K2NaAsBr6 (space group R-3)
functional: ML-r2SCAN+rVV10
electron mass (in the ab plane): 0.80 m_e

ordered Na0.625Li0.375Br (space group R-3m)
functional: ML-r2SCAN
electron mass (in the ab plane): 0.34 m_e

BaAg2RuS4 (space group I-42m)
functional: ML-r2SCAN
electron mass (in the ab plane): 1.44 m_e

CaTe10SiO19 (space group P63)
functional: ML-r2SCAN
electron mass (in the ab plane): 6.6 m_e

BaGe3O4 (space group P-62c)
functional: ML-r2SCAN
electron mass (in the ab plane): 1.28 m_e

In2TeSe4 (space group I4/m)
functional: ML-r2SCAN+rVV10
electron mass (in the ab plane): 0.239 m_e

Be2TeO (space group P-4m2)
functional: ML-r2SCAN
electron mass (in the ab plane): 0.38 m_e

TlAc5S8 (space group P63mc)
functional: ML-r2SCAN
electron mass (in the ab plane): 1.32 m_e

RbTlHf2Cl8 (space group R-3)
functional: ML-r2SCAN+rVV10
electron mass (in the ab plane): 5.0 m_e

Sr3CdO4 (space group P4/mmm)
functional: ML-r2SCAN
electron mass (in the ab plane): 0.32 m_e

Ba3CdTa2S9 (space group P-3m1)
functional: ML-r2SCAN
electron mass (in the ab plane): 0.33 m_e

Ba4Si2Pt3PbO15 (space group P-3m1)
functional: ML-r2SCAN
electron mass (in the ab plane): 1.64 m_e

KYPuCl6 (space group P-31c)
functional: ML-r2SCAN+U+rVV10
electron mass (in the ab plane): 10.0 m_e

ordered Hg0.5Zn0.5Cl (space group R3m)
functional: ML-r2SCAN+rVV10
electron mass (in the ab plane): 0.35 m_e

InSi2Sb (space group I-42d)
functional: ML-r2SCAN+rVV10
electron mass (in the ab plane): 0.218 m_e

NaTlCl4 (space group I-4)
functional: ML-r2SCAN+rVV10
electron mass (in the ab plane): 0.84 m_e

Cs2KInCl6 (space group P-3m1)
functional: ML-r2SCAN+rVV10
electron mass (in the ab plane): 0.65 m_e

magnesium chloride (space group I41/acd)
functional: ML-r2SCAN
electron mass (in the ab plane): 0.38 m_e

CaMg(O2)2 (space group R-3)
functional: ML-r2SCAN
electron mass (in the ab plane): 3.3 m_e

Fr3PdIn3O8 (space group R-3m)
functional: ML-r2SCAN
electron mass (in the ab plane): 0.83 m_e

KLa2C6O6N6Cl (space group P63/m)
functional: ML-r2SCAN
electron mass (in the ab plane): 17.9 m_e

SrUO2N (space group I4/mcm)
functional: ML-r2SCAN
electron mass (in the ab plane): 1.80 m_e

NaCsB2Br8 (space group R-3)
functional: ML-r2SCAN+rVV10
electron mass (in the ab plane): 1.33 m_e

Tl2WF6 (space group P-3m1)
functional: ML-r2SCAN+U
electron mass (in the ab plane): 12.3 m_e